- In64Te36 glass: ML-r2SCAN+rVV10 (remark: a learned potential made the glass) density (d) 6.16 g/cc
- amorphous Zr35Si29La25Hf11 oxide: ML-r2SCAN+rVV10 (remark: a learned potential made the glass) density (d) 5.30 g/cc
- amorphous Y51Hf49 oxide: ML-r2SCAN+rVV10 (remark: a learned potential made the glass) density (d) 7.33 g/cc
- 73.2Al2O3-21.4TiO2-5.4La2O3 glass (mol%): ML-r2SCAN+rVV10 (remark: a learned potential made the glass) density (d) 3.55 g/cc
- 57Ta2O5–43Y2O3 glass (mol%): ML-r2SCAN+rVV10 (remark: a learned potential made the glass) density (d) 7.05 g/cc
- Se35In28S37 glass: ML-r2SCAN+rVV10 (remark: a learned potential made the glass) density (d) 4.49 g/cc
- 73.5ZnO–24.5GeO2–2Ga2O3 glass (mol%): ML-r2SCAN+rVV10 (remark: a learned potential made the glass) density (d) 5.19 g/cc
- amorphous Au19As81: ML-r2SCAN+rVV10 (remark: a learned potential made the glass) density (d) 6.90 g/cc
- Fe37Co18Al35Zr10 glass: ML-DFT-r2SCAN (remark: a learned potential made the glass) density (d) 6.03 g/cc
- W66Ga24B10 glass: ML-DFT-r2SCAN (remark: a learned potential made the glass) density (d) 15.47 g/cc
- amorphous La70Hf26Cu4 oxynitride with 23% N: ML-r2SCAN+rVV10 (remark: a learned potential made the glass) density (d) 7.00 g/cc
- 58.2PbO–22.7Ga2O3–19.1Bi2O3 glass (mol%): ML-r2SCAN+rVV10 (remark: a learned potential made the glass) density (d) 7.50 g/cc